Estimated by a model fitted to DFT

- I41/amd WB(112) on Pm-3m Na3OCl(100): estimated r2SCAN+rVV10 (remark: this method failed a lab check: work of separation) work of separation per unit area 2 J/m²
- W(100) (Pm-3n) grown on ScB12(110) (Fm-3m): estimated r2SCAN+rVV10 work of separation per unit area 5.2 J/m²
- I4/mmm TaNi2(112) on I4/mmm SnF4(001): estimated r2SCAN+rVV10 (remark: this method failed a lab check: work of separation) work of separation per unit area 1.9 J/m²
- WC(10-10) (P-6m2) grown on Tc(0001) (P63/mmc): estimated r2SCAN+rVV10 work of separation per unit area 5.5 J/m²